Estimated by a model fitted to DFT

Q: What does ML-estimated r²SCAN+rVV10 give for Pm-3m SrTl(111) on P-3m1 Ge2As2Te5(0001) (remark: this method failed a lab check: work of separation)?
A: The work per unit area to separate the interface into two free surfaces is 1.28 J/m^2.

Task: estimate the ML-estimated r²SCAN+rVV10 result for hexagonal YCu5 (11-21) on W (110) (Im-3m).
Answer: work per unit area to separate the interface into two free surfaces 3.81 J/m^2

Task: estimate the ML-estimated r²SCAN+rVV10 result for cubic Ac (111) on orthorhombic Pd3S (111).
Answer: work per unit area to separate the interface into two free surfaces 3.49 J/m^2

Task: estimate the ML-estimated r²SCAN+rVV10 result for hexagonal YSi2 (10-10) on tetragonal ZnSiAs2 (100) (remark: this method failed a lab check: work of separation).
Answer: work per unit area to separate the interface into two free surfaces 1.52 J/m^2

Q: What does ML-estimated r²SCAN+rVV10 give for Cmcm VB(010) on P6222 NbGe2(0001)?
A: The work per unit area to separate the interface into two free surfaces is 4.45 J/m^2.

Task: estimate the ML-estimated r²SCAN+rVV10 result for orthorhombic Co2Si (100) on tetragonal PtS (101) (remark: this method failed a lab check: work of separation).
Answer: work per unit area to separate the interface into two free surfaces 3.11 J/m^2

Q: What does ML-estimated r²SCAN+rVV10 give for orthorhombic Mo2C (101) on cubic LiI (110) (remark: this method failed a lab check: work of separation)?
A: The work per unit area to separate the interface into two free surfaces is 1.03 J/m^2.

Task: estimate the ML-estimated r²SCAN+rVV10 result for Fm-3m DyH2(111) on Fd-3m HfW2(111).
Answer: work per unit area to separate the interface into two free surfaces 2.96 J/m^2